Estimates, from a fitted model

Columns: ML-estimated elastic constant C33 [gigapascals]; ML-estimated highest Raman-active frequency [THz]; ML-estimated heat of formation [eV/atom]; ML-estimated Debye temperature [K]
Ir1 Mg1 O2 = 400 19.6 -1.74 404
Al1 K1 N2 Na2 = 100 20.8 -0.62 448
ScSi2Ru2 = 290 13.9 -0.85 422
Ir1 K6 Mo4 Na6 O20 = 74 27.1 -2.03 304
Tb3PRu = 130 8.67 -0.89 219
Mg0.06Sr0.94O = 180 10.1 -3.06 430
Ho1 Mg2 = 90 7.27 -0.11 276
Cu5 Ge5 Ta4 = 270 8.36 -0.22 338
Ga1 H8 N5 Sr2 = 90 88.8 -0.55 395
Au1 Tc2 Tl2 Y1 = 180 7.06 -0.12 208
Mg0.035Nb0.0333Ta0.0018Al0.93N (P6_3mc) = 340 24.8 -1.59 872
Eu3 Te7 = 73 4.67 -1.22 172
TlAs = 66 5.25 0.00 171
Rb0.078Na0.702NiO2 = 160 19.4 -1.33 403
Ag3 Ga1 Se3 = 63 7.51 -0.34 162
O8 Pd3 Sr2 = 180 18.4 -1.40 366
B1 Fe1 S3 = 66 26.0 -0.57 340
CS = 8.0 44.6 0.37 137